Estimates, from a fitted model

# ML-estimated refractive index; ML-estimated enthalpy of formation [eV/atom]; ML-estimated Debye characteristic temperature [K]; ML-estimated zero-frequency dielectric constant
Cs₂KTbI₆ | 1.8 -1.74 106 6.8
Gd₀.₈Er₁.₂Pt₂O₇ | 2.4 -2.20 368 13.4
cubic Rb₂NaScI₆ (Fm-3m) | 1.9 -1.57 125 7.4
ZnH₄Pb₂(ClO₂)₂ | 1.9 -1.21 221 17.9
Cs4Zr3Te2O12 | 1.9 -2.54 281 18.8
LiNaMoO₄ | 1.7 -2.23 405 6.1
NaGaTiO4 | 1.8 -2.67 451 11.9
CuSeO₄ | 1.9 -0.82 341 8.0